Crystal, Space group, Method, Shear modulus [GPa]
Zr2Sc3Al10Ni10, Cmcm, ML-DFT (r2SCAN), 82